Estimated by a model fitted to DFT

| Formula | Method | Remark | Ideal work of separation [J/m2] |
|---|---|---|---|
| cubic lead sulfide (100) covered by monoclinic tantalum diarsenide (20-1) | ML-r²SCAN+rVV10 | this method failed a lab check: work of separation | 0.75 |
| hexagonal beryllium oxide (11-20) covered by trigonal silica (01-11) | ML-r²SCAN+rVV10 | - | 1.45 |
| P-3m1 ZrTe2(0001) on P4/nmm InBi(001) | ML-r²SCAN+rVV10 | - | 0.31 |
| trigonal actinium oxide (0001) covered by trigonal SrZn2As2 (0001) | ML-r²SCAN+rVV10 | - | 1.43 |
| P6/mmm NbAu2(10-10) on Pnma PtGe(001) | ML-r²SCAN+rVV10 | - | 3.63 |
| tetragonal potassium tetrachloroplatinate (100) covered by cubic germanium (111) | ML-r²SCAN+rVV10 | - | 0.31 |
| Pm-3m YZn(100) on Pnma Ca2SiO4(100) | ML-r²SCAN+rVV10 | this method failed a lab check: work of separation | 1.04 |
| Pm-3m LuPd(100) on Pna21 MgGeN2(100) | ML-r²SCAN+rVV10 | this method failed a lab check: work of separation | 2.91 |
| P4/nmm NdOCl(001) on R-3 NaBiO3(0001) | ML-r²SCAN+rVV10 | - | 0.27 |
| monoclinic bismuth diselenide (100) covered by cubic YPd3 (100) | ML-r²SCAN+rVV10 | this method failed a lab check: work of separation | 2.33 |
| nickel (111) in contact with tantalum pentoxide (100) | ML-r²SCAN+rVV10 | this method failed a lab check: a work of adhesion's change between two substrates | 1.22 |
| Pa-3 PtP2(110) on Cmc21 BaMgF4(010) | ML-r²SCAN+rVV10 | - | 0.48 |
| trigonal magnesium iodide (0001) covered by tetragonal indium bismuthide (001) | ML-r²SCAN+rVV10 | this method failed a lab check: work of separation | 0.19 |
| I4/mmm TiH2(112) on Cmce KO(010) | ML-r²SCAN+rVV10 | this method failed a lab check: work of separation | 1.73 |
| L10 NbIr (101) covered by tetragonal pentatantalum trisilicide (110) | ML-r²SCAN+rVV10 | - | 4.62 |
| tetragonal niobium phosphide (101) covered by orthorhombic hafnium pentatelluride (021) | ML-r²SCAN+rVV10 | - | 1.38 |